Rough figures, taken from calculations and perturbed at random

## alpha-Al2O3, interstitial O directly beside Hf on the Al sublattice
approximate HSE06 results
binding energy for E_F pinned at mid-gap: 1.77 eV

## diamond cubic Si [Fd-3m], S on Si's site next to interstitial Si
approximate HSE06 results
remark: S_Si–Si_i(0) has rearranged away from the named sites
binding energy of the neutral pair: 3.88 eV

## α-quartz SiO2 [P3221], tin in place of one silicon atom beside a C_Si substitution
approximate HSE06 results
remark: the host may rearrange around C_Si–Sn_Si(-2)
energy released by the reaction C_Si(0) + Sn_Si(-1) + e⁻ → C_Si–Sn_Si(-2): 2.9 eV

## m-HfO2, S on O's site next to S on O's site
approximate HSE06 results
remark: the host may rearrange around S_O–S_O(+8); S_O–S_O(+8) may not be converged; a level of S_O–S_O may be missing
binding energy (positive if they attract) (S_O(+4) + S_O(+4) → S_O–S_O(+8)): -1.4 eV

## cubic In2O3, Al on the In site next to Zr at an In site
approximate HSE06 results
neutral complex dissociation energy: 0.11 eV

## HfZrO4 [Pc], complex of substitutional La on the Hf sublattice and Ta at a Hf site, an ordered alloy
approximate HSE06 results
remark: the host may rearrange around La_Hf–Ta_Hf(+2); the host may rearrange around La_Hf(+1)
complex binding energy, La_Hf(+1) + Ta_Hf(+1) → La_Hf–Ta_Hf(+2): -0.28 eV

## cubic diamond (C), Mg_C-O_C complex
approximate HSE06 results
neutral binding energy: 5.56 eV

## wurtzite GaN [P63mc], 1NN complex of one N atom in an interstitial position with the N_i defect
approximate HSE06 results
energy gain upon N_i(0) + N_i(+1) → N_i–N_i(+1): 2 eV